Formula; Theory; Remark; Result
P-3m1 CaO2H2(0001) on Pna21 ZnGeN2(010); ML-r2SCAN+rVV10 with HSE06 band edges; -; Ev(CaO₂H₂) - Ev(ZnGeN₂) -2.09 eV
orthorhombic yttrium fluoride (101)/cubic strontium sulfide (100) junction; ML-r2SCAN+rVV10 with HSE06 band edges; -; Ev(YF₃) - Ev(SrS) -5.33 eV
hexagonal aluminum nitride (11-20)/hexagonal praseodymium bromide (10-10) junction; ML-r2SCAN+rVV10 with HSE06 band edges; 4f levels left out; Ev(AlN) - Ev(PrBr₃) 1.06 eV
monoclinic bismuth dioxide (100)/cubic barium magnesium tungstate (110) junction; ML-r2SCAN+rVV10 with HSE06 band edges; -; Ev(BiO₂) - Ev(Ba₂MgWO₆) 0.41 eV